Machine-learning estimates, not calculations

surrogate HSE06 run on sapphire (Al2O3), Mg on Al's site next to Na on Al's site finished: binding energy (attraction positive) for Mg_Al(0) + Na_Al(+1) → Mg_Al–Na_Al(+1) = 0.93 eV
estimated r2SCAN run on ZnSe, Te interstitial with charge 0, zinc-blende finished: long-range migration barrier = 0.72 eV
ML-HSE06 run on bixbyite In2O3, 1NN complex of the As-on-O substitution with Si on the In sublattice finished: complex binding energy with E_F at mid-gap = 0.83 eV
estimated HSE06 run on alpha-CaF2, first-neighbour pair formed by substitutional S on the F site and a single Na atom replacing Ca (remark: shallow levels aren't counted) finished: ε(+5/+4) − E_V = 0.27 eV
ML-predicted HSE06 run on zinc-blende GaAs, one Hf atom in place of a host Ga atom directly beside one Ti atom in place of a host Ga atom finished: binding energy for E_F pinned at the conduction band's bottom = 0.06 eV
ML-estimated HSE06 run on wurtzite GaN, La substituting for Ga paired with a missing Ga atom (remark: shallow levels aren't counted) finished: ε(-2/-3) referenced to the valence band edge = 2.31 eV
ML-estimated HSE06 run on β-Ga2O3, first-neighbour pair formed by one H atom in an interstitial position and an interstitial N atom (remark: shallow levels aren't counted) finished: depth of the +3/+2 level below the CBM = 3.3 eV
ML-estimated HSE06 run on HfZrO4 (Pc), B_Hf-Be_Zr complex, an ordered alloy finished: pair binding energy (B_Hf(0) + Be_Zr(0) → B_Hf–Be_Zr(0)) = 1.41 eV
estimated HSE06 run on zircon, ZrSiO4, one Li atom in place of a host Zr atom with substitutional Na on the Zr site as its nearest neighbour (remark: shallow levels aren't counted) finished: transition level above valence band (-4/-6) = 2.71 eV
surrogate HSE06 run on monoclinic ZrO2, single Ba atom replacing Zr as a nearest neighbour of the Ca_Zr substitutional defect finished: association energy for Ba_Zr(0) + Ca_Zr(0) → Ba_Zr–Ca_Zr(0) = 1.46 eV
surrogate HSE06 run on zinc-blende GaP (F-43m), Al_Ga-N_i complex finished: binding energy with pair and constituents neutral = 0.32 eV
ML-HSE06 run on Cu2O (Pn-3m), complex of C on the O site and Mg at a Cu site finished: binding energy (positive if they attract) (Fermi level at the valence band's top) = 0.34 eV
surrogate HSE06 run on tetragonal SrTiO3, nearest-neighbor pair of Na in place of one Ti atom and a N_O substitution (remark: shallow levels aren't counted) finished: transition level above valence band (+4/+2) = 1.05 eV
estimated HSE06 run on 3C-SiC, substitutional Sb on the C sublattice beside B on the C site finished: binding energy with the Fermi level at the valence band's top = 0.62 eV
surrogate HSE06 run on rutile (TiO2), Te_O substitutional defect in the first coordination shell of C at a site normally held by O finished: binding energy of the pair in charge state +6 = 0.7 eV
estimated HSE06 run on β-Si3N4 (P63/m), B-on-Si substitution adjacent to an extra Fe atom between lattice sites finished: binding energy (positive if they attract) (between neutral defects) = 3.71 eV
ML-estimated HSE06 run on B4 ZnO, Cr_i interstitial beside a fluorine atom occupying an oxygen site finished: binding energy, neutral complex from neutral partners = 0.1 eV
ML-estimated HSE06 run on Si2N2O (Cmc21), C on N's site next to Mo on Si's site finished: binding energy (Fermi level at the conduction band's bottom) = -1.28 eV
ML-HSE06 run on SiGe, ordered as zinc blende (the real alloy is random), I occupying one Ge site as a nearest neighbour of O at an interstitial site finished: energy gain upon I_Ge(+3) + O_i(0) → I_Ge–O_i(+3) = 0.15 eV
ML-estimated HSE06 run on AlN (P63mc), Te_N-V_N pair, q = 0, wurtzite finished: activation energy for migration = 5.27 eV
ML-HSE06 run on diamond cubic Si (Fd-3m), interstitial Cr beside an extra, interstitial C atom finished: neutral complex dissociation energy = 2.21 eV
ML-estimated r2SCAN run on diamond, interstitially diffusing Au with charge 0 finished: migration energy = 5.13 eV
ML-HSE06 run on monoclinic HfO2, Zr on Hf's site next to interstitial K finished: binding energy (positive if they attract) (Zr_Hf(0) + K_i(-1) → Zr_Hf–K_i(-1)) = 0.38 eV
ML-estimated HSE06 run on ZnS, diffusing Hf interstitials [+1], zinc-blende finished: migration barrier = 1.37 eV
ML-estimated HSE06 run on germanium, Ni on Ge's site next to interstitial Li finished: energy released by the reaction Ni_Ge(0) + Li_i(+1) → Ni_Ge–Li_i(+1) = 0.29 eV
surrogate HSE06 run on hexagonal La2O3 (P-3m1), nearest-neighbour pair of a single C atom replacing O and C substituting for O (remark: shallow levels aren't counted) finished: position of the +4/+2 level above the VBM = 2.42 eV
surrogate HSE06 run on zinc-blende AlAs (F-43m), missing arsenic atom paired with a vacant arsenic site finished: neutral binding energy = 1.3 eV
ML-predicted r2SCAN run on garnet Y3Al5O12, vacancy-assisted S on O sites (with V_O) in the 0 charge state finished: migration barrier = 3.43 eV
surrogate HSE06 run on wurtzite BeO, complex of the Fe_i defect and Zr substituting for Be at nearest-neighbour separation (remark: shallow levels aren't counted) finished: CBM-referenced depth of ε(0/-1) = 1.55 eV
ML-predicted r2SCAN run on Sc2O3, Fe_Sc + V_Sc complex [-4], bixbyite finished: migration enthalpy = 2.28 eV
ML-estimated HSE06 run on cubic BN, nearest-neighbour pair of one B atom in an interstitial position and an interstitial F atom (remark: shallow levels aren't counted) finished: transition level above valence band (0/-2) = 5.53 eV
ML-predicted HSE06 run on rutile SnO2, Ca at a site normally held by Sn adjacent to the Hf-on-Sn substitution (remark: shallow levels aren't counted) finished: +2/+1 thermodynamic level (from VBM) = 0.02 eV